# Surrogate-model predictions for materials that may not exist

## Ni$_3$SnSi [P4mm, No. 99]
ML-r2SCAN results
bulk modulus B: 158 GPa